Output of a DFT surrogate for materials that may not exist (not first-principles results)

We ran ML-r²SCAN on SCu$_{5}$In$_{2}$ (space group P4/mmm) and found that its ΔE$_{f}$ is -0.05 eV atom⁻¹.